Surrogate-model predictions

formula	space group	case	theory	result
polar orthorhombic HfO2	Pca21	N in place of one O atom paired with Te at an O site	ML-estimated HSE06	stabilization energy of the pair in N_O(-1) + Te_O(+2) → N_O–Te_O(+1) 1.76 eV
β-Ga2O3	-	Y on the Ga sublattice directly beside C on the O sublattice	estimated HSE06	charge-conserving binding energy for C_O(+4) + Y_Ga(0) → C_O–Y_Ga(+4) -0.44 eV
4H-SiC	-	Ga substituting for C with substitutional Ga on the C site as its nearest neighbour	surrogate HSE06	fixed-charge binding energy for Ga_C(0) + Ga_C(0) → Ga_C–Ga_C(0) 0.9 eV
alpha-quartz SiO2	P3221	Sc occupying one Si site as a nearest neighbour of the F-on-O substitution	ML-predicted HSE06	binding energy (attraction positive) for F_O(+1) + Sc_Si(0) → F_O–Sc_Si(+1) 1.55 eV
wurtzite GaN	P63mc	Mo on the Ga site next to a Be atom at an interstitial site	ML-predicted HSE06	binding energy (positive if they attract) (Mo_Ga(0) + Be_i(+2) + 2 e⁻ → Mo_Ga–Be_i(0)) 1.09 eV
θ-Al2O3	C2/m	substitutional boron on the aluminum sublattice paired with lithium in place of one aluminum atom	surrogate HSE06	Fermi-level-dependent binding energy at the valence band's top 0.29 eV
monoclinic ZrO2	P21/c	first-neighbour pair formed by C at a site normally held by O and interstitial Fe	ML-HSE06	energy gain upon C_O(+6) + Fe_i(+2) → C_O–Fe_i(+8) -1.36 eV
HfZrO4	Pc	In occupying one Zr site directly beside the Na_Hf substitutional defect, an ordered alloy	surrogate HSE06	binding energy (Fermi level at the conduction band's bottom) -0.36 eV
silicon	-	F interstitial paired with an extra, interstitial Fe atom	ML-estimated HSE06	binding energy (positive if they attract) (between neutral defects) 1.26 eV
SiGe, ordered as zinc blende (the real alloy is random)	-	P on the Si sublattice and O on the Si sublattice on neighbouring sites	surrogate HSE06	fixed-charge binding energy (q = -1) 0.97 eV
rutile (TiO2)	-	K atom at an interstitial site beside a vacancy on the Ti site	estimated HSE06	binding energy for all-neutral constituents 2.95 eV
rock-salt MgO	-	Te_O-Y_Mg pair	surrogate HSE06	binding energy (positive if they attract) (Te_O(+3) + Y_Mg(+1) → Te_O–Y_Mg(+4)) -1 eV
BN	F-43m	Li_B substitutional defect in the first coordination shell of the Cu_i defect	ML-predicted HSE06	association energy for Li_B(-2) + Cu_i(+1) → Li_B–Cu_i(-1) 2.73 eV